Approximate values: calculated results with some random noise added.

System: the magnesium-carbon pair (Mg_Ga–C_O) in β-gallium oxide (C2/m); functional: approximate PBE0; binding energy (positive if they attract) (C_O(0) + Mg_Ga(-1) → C_O–Mg_Ga(-1)): -1.26 eV.
The approximate r2SCAN data give the binding energy (positive if they attract) (Mg_Al(-1) + v_Al(-2) → Mg_Al–v_Al(-3)) for Mg on Al's site next to a vacancy of Al in wurtzite AlN (P63mc) (remark: Mg_Al–v_Al can rearrange into a lower defect; v_Al can rearrange into a lower defect) as -0.7 eV.
Here the binding energy (positive if they attract) (N_O(0) + Zr_Al(+1) → N_O–Zr_Al(+1)) for the zirconium-nitrogen pair (Zr_Al–N_O) in alpha-alumina (R-3c) is given by approximate HSE06 as about -0.2 eV.
We report the approximate PBE0 binding energy (positive if they attract) (Al_Si(-1) + H_i(-1) → Al_Si–H_i(-2)) for the hydrogen-aluminum pair (H_i–Al_Si) in sinoite (disilicon dinitride oxide) as -0.8 eV.
As for the hydrogen-phosphorus pair (H_i–P_Si) in zircon-type hafnium silicate, the binding energy (positive if they attract) (P_Si(+1) + H_i(-1) → P_Si–H_i(0)) with approximate PBE0 comes out at 0.69 eV.
Within approximate PBE0, the binding energy (positive if they attract) (Hf_Ga(+1) + Ti_Ga(+1) → Hf_Ga–Ti_Ga(+2)) for the titanium-hafnium pair (Ti_Ga–Hf_Ga) in β-gallium oxide comes to -0.25 eV.
Turning to the germanium-aluminum pair (Ge_Si–Al_Si) in 4H-silicon carbide (P63mc), the approximate HSE06 binding energy (positive if they attract) (Fermi level at mid-gap) amounts to -0.09 eV.
Based on approximate PBE0, the binding energy (positive if they attract) (Al_Si(-1) + F_O(+1) → Al_Si–F_O(0)) for the fluorine-aluminum pair (F_O–Al_Si) in α-quartz silica (P3221) is estimated at 1.7 eV.
The approximate r2SCAN functional places the binding energy (positive if they attract) (Be_Ga(0) + Zn_Ga(0) → Be_Ga–Zn_Ga(0)) for Be on Ga's site next to Zn on Ga's site in β-Ga2O3 (C2/m) at 0.18 eV.
In the approximate PBE0 description of the nitrogen-magnesium pair (N_O–Mg_Al) in rhombohedral perovskite lanthanum aluminate, the binding energy (positive if they attract) (Mg_Al(-1) + N_O(+4) → Mg_Al–N_O(+3)) is 1.01 eV.
